# ML estimates for known or invented materials (not simulated directly)

With ML-DFT (r2SCAN), we obtain for monoclinic Ho<sub>3</sub>TmAl<sub>6</sub>Si<sub>4</sub> (space group C2/m, No. 12) an elastic shear modulus of 67 GPa.

Calculations on a-Ta<sub>0.54</sub>Hf<sub>0.24</sub>Al<sub>0.22</sub>O<sub>2.16</sub> with ML-r2SCAN with HSE06's shift (remark: a learned potential made the glass; this method failed a lab check) yield an estimated Tauc-plot optical bandgap of 4.8 eV.

Calculations on amorphous SiO2/HfO2 with an oxide layer of 75% Sm and 25% Ce with ML-DFT (r2SCAN) (remark: a learned potential made the glass; this method failed a lab check; the HfO2 is largely crystalline) yield a Vth change of -0.49 V.

With ML-DFT (r2SCAN), we obtain for a single aluminum impurity atom in face-centered tetragonal indium a heat of solution ΔH<sub>sol</sub> from the pure element of 0.6 eV.

With ML-RPBE, we obtain for a (101)-oriented surface of orthorhombic CaMn<sub>6</sub>Al<sub>15</sub>Pt<sub>2</sub> (space group Imm2, No. 44) an O adsorption energy (RPBE) of -1.6 eV.

With ML-r2SCAN+rVV10, we obtain for a (100)-oriented surface of tetragonal Ba<sub>4</sub>Co<sub>4</sub>GeSe<sub>12</sub> (space group P-42<sub>1</sub>c, No. 114) a surface energy per unit area of 0.6 J m-2.

Calculations on a SiO<sub>2</sub>(101) [I-42d]/rhombohedral CaPdF<sub>6</sub>(01-12) junction with ML-r2SCAN+rVV10 with HSE06 band edges yield a barrier height for holes going from SiO<sub>2</sub> to CaPdF<sub>6</sub> of 0.6 eV.

Calculations on monolayer α-In2Se3 (octahedral In down) on TaS2 with ML-r2SCAN+rVV10 with HSE06 band edges (remark: this method failed a lab check) yield a barrier height Φ<sub>Bn</sub> of 0.6 eV.

Calculations on triclinic Eu<sub>4</sub>Cu<sub>7</sub>RuBr<sub>6</sub>F<sub>42</sub> (space group P-1, No. 2) with ML-r2SCAN+rVV10 yield an elastic shear modulus of 19 GPa.

With ML-r2SCAN, without spin-orbit coupling, over all directions, we obtain for orthorhombic CsBeVS<sub>3</sub> (space group C222<sub>1</sub>, No. 20) an electron effective mass of 4 mₑ.

Calculations on F-43m CuI(100) on Fm-3m PbTe(110) with ML-r2SCAN+rVV10 (remark: this method failed a lab check) yield a work of separation W<sub>sep</sub> of 0.6 J m-2.

With ML-DFT (r2SCAN), we obtain for a (110)-oriented surface of cubic CaCu<sub>4</sub>Au (space group F-43m, No. 216) a surface energy per unit area of 1.3 J m-2.

Calculations on tetragonal Fe<sub>3</sub>Co<sub>4</sub>Ir (space group P4/mmm, No. 123) with ML-PBEsol + spin-orbit coupling yield a bulk resistivity at room temperature of 6 uOhm cm.

Calculations on tetragonal Ca<sub>3</sub>Sc<sub>2</sub>O<sub>6</sub> (space group I4/mmm, No. 139) with ML-DFT (r2SCAN) yield a Tr(κ<sub>L</sub>)/3 of the isotopically pure material at 300 K (BTE, r2SCAN functional) of 3.1 W m⁻¹ K⁻¹.

With ML-DFT (r2SCAN), we obtain for Ca5Ge3 on Si(110) an interfacial energy of 0.4 J m-2.

Calculations on ML SnSe<sub>2</sub> on a ZrSiS electrode with ML-r2SCAN+rVV10 yield an unrelaxed work of adhesion of 0.3 J m-2.

With ML-DFT (r2SCAN), we obtain for Ba2Ra4ScAl5O15 (space group P3) an electron effective mass of 0.4 mₑ.

Calculations on rhombohedral LaTaAu<sub>4</sub>Zn<sub>2</sub> (space group R-3m, No. 166) with ML-DFT (r2SCAN) yield an estimated E<sub>gap</sub> of 0.0 eV.

Calculations on N on O's site in LiNbO3 (space group Pna21) with ML-hybrid DFT (HSE06) (remark: further charges may be stable) yield an ε(-1/0) − E<sub>v</sub> of 2.0 eV.

With ML-DFT (r2SCAN), we obtain for LaYTiO5 (space group P4/mmm) an effective mass (holes) of 1.7 mₑ.

With ML-DFT (r2SCAN), we obtain for monoclinic LiNa<sub>3</sub>Sn<sub>2</sub>O<sub>6</sub> (space group C2/m, No. 12) an effective mass (holes) of 5 mₑ.

With ML-r2SCAN+rVV10, we obtain for InPSe3Zn3 (space group R3m, rhombohedral) an elastic shear modulus of 31 GPa.

With ML-HSE06 + spin-orbit coupling, we obtain for Si0.9375Sn0.0625/Si0.75Ge0.125Sn0.125 on GaAs(001) (remark: this method failed a lab check) a barrier height for electrons going from Si<sub>0.9375</sub>Sn<sub>0.0625</sub> to Si<sub>0.75</sub>Ge<sub>0.125</sub>Sn<sub>0.125</sub> of 0.2 eV.

With ML-HSE06 + spin-orbit coupling, we obtain for the interface of In<sub>0.375</sub>Al<sub>0.25</sub>Ga<sub>0.375</sub>As<sub>0.375</sub>Sb<sub>0.625</sub> with In<sub>0.6875</sub>Ga<sub>0.3125</sub>As, strained to ZnSe<sub>0.4375</sub>Te<sub>0.5625</sub> (001) (remark: this method failed a lab check) a barrier height for holes going from In<sub>0.375</sub>Al<sub>0.25</sub>Ga<sub>0.375</sub>As<sub>0.375</sub>Sb<sub>0.625</sub> to In<sub>0.6875</sub>Ga<sub>0.3125</sub>As of 0.5 eV.